Formula	Symmetry	System	Functional	Remark	Result
Sn₂₅.₄Ga₆.₂Hf₂.₇O₆₅.₆ glass	-	-	ML-r2SCAN+rVV10	a learned potential made the glass	formation energy relative to the pure elements -1.93 eV/atom
SrMgZn	P4̄m2	-	ML-DFT (r2SCAN)	-	rigidity modulus 13.9 GPa
Mg₄Zn₄B₂O₁₁	P1̄	-	ML-DFT (r2SCAN)	-	hole eff. mass 4.3 mₑ
cubic NaCl(100) on a hexagonal ZnS(101̄0) [4H polytype] substrate	-	-	ML-r2SCAN+rVV10	this method failed a lab check	work of interfacial separation 0.31 J/m²
CrMnB₂	Pnma	(100) surface	ML-DFT (r2SCAN)	-	WF 4.16 eV
Ba₃₄.₉Si₁₄.₃O₂₅.₄N₂₅.₄ glass	-	-	ML-r2SCAN+rVV10	a learned potential made the glass	mass density 4.99 g cm⁻³
La₄Ga₃	P6/mmm	-	ML-DFT (PBEsol)	-	compression modulus 49.1 GPa
Mg₁₈.₆P₁₇.₉O₆₃.₄ glass	-	-	ML-r2SCAN+rVV10	a learned potential made the glass	mass density 2.84 g cm⁻³
Ca₃Zn₂In₂Ge₄	P3̄m1	-	ML-DFT (r2SCAN)	-	E_f -0.51 eV/atom
Zn₂VO(PO₄)₂	I4cm	-	ML-r2SCAN+U+rVV10	without LO-TO splitting	highest-frequency Γ mode without LO–TO splitting 1249 cm⁻¹
Ca₃FeAl₃Ge₂	P6̄2m	-	ML-DFT (r2SCAN)	-	ħω_p 1.98 eV
AlP₀.₇₅Sb₀.₂₅/Al₀.₅₆₂₅Ga₀.₄₃₇₅As, (001) orientation, at the in-plane lattice constant of Si₀.₈₇₅Ge₀.₁₂₅	-	-	ML-HSE06 + SOC	this method failed a lab check	valence band offset of the first layer with respect to the second layer -0.01 eV
Ge(111)/Pd₂Ga interface	-	-	ML-r2SCAN with HSE06 band edges	this method failed a lab check	n-type SBH 0.65 eV
PbCu7	P-43m	(310) surface	ML-DFT (LDA)	-	WF 4.56 eV
CuCa₉O₁₀	C2/m	(113) surface	ML-r2SCAN+U+rVV10	-	ionization energy 4.09 eV
La2V2N5	C2/m	neutral V vacancy, V-rich	ML-DFT (r2SCAN)	-	formation energy 4.51 eV